Machine-learning estimates, not calculations

Within estimated r²SCAN+rVV10, LaGa2 (0001) grown on Rb2PbCl6 (111) (remark: this method failed a lab check: work of separation) is found to have a work of separation of 3.57 J/m².
Al3Sc(111) on Sr-ended SrMoO3(001) (cubic perovskite structure) was studied in estimated r²SCAN+rVV10 (remark: this method has passed no lab check, and failed one on pairs that react), where its work of separation equals 1.04 J/m².